Estimated by a model fitted to DFT

According to surrogate r2SCAN+rVV10, Pm-3n V3Sn(100) on P63mc CdS(11-20) (remark: this method failed a lab check: work of separation) has a work of separation of 1.87 J/m².

At the surrogate r2SCAN+rVV10 level, cubic Fe₄N (100)/perovskite YScO₃ (100) (remark: this method failed a lab check: work of separation) shows a work of separation of 2.15 J/m².

According to surrogate r2SCAN+rVV10, hexagonal Ru (101̄0)/half-Heusler DyNiSb (100) (remark: this method failed a lab check: work of separation) has a work of separation of 3.38 J/m².

According to surrogate r2SCAN+rVV10, C2/m Gd3BiO3(20-1) on C2/m In2Ge2O7(010) has a work of separation of 1.98 J/m².

At the surrogate r2SCAN+rVV10 level, Pa-3 PdAs2(110) on Pnma SrZrO3(001) (remark: this method failed a lab check: work of separation) shows a work of separation of 1.14 J/m².

According to surrogate r2SCAN+rVV10, a Sr (111) coating on NiSi (111) (remark: this method has passed no lab check, and failed one on pairs that react) has a work of separation of 2 J/m².

At the surrogate r2SCAN+rVV10 level, orthorhombic NbB (010)/tetragonal Nb₃Si (100) shows a work of separation of 4.15 J/m².

According to surrogate r2SCAN+rVV10, rhombohedral AgScO₂ (011̄2)/zinc-blende AlSb (110) has a work of separation of 0.64 J/m².

At the surrogate r2SCAN+rVV10 level, hexagonal Cd (101̄0)/B2 TiTc (110) shows a work of separation of 2.47 J/m².

At the surrogate r2SCAN+rVV10 level, R-3m LiPb(10-11) on Fd-3m Ge(111) (remark: this method failed a lab check: work of separation) shows a work of separation of 1.5 J/m².

At the surrogate r2SCAN+rVV10 level, L10 MnPt (101)/trigonal CaMg₂N₂ (0001) (remark: this method failed a lab check: work of separation) shows a work of separation of 1.59 J/m².

At the surrogate r2SCAN+rVV10 level, cubic ZrN (100)/perovskite Ti₃AlC (100) shows a work of separation of 2.75 J/m².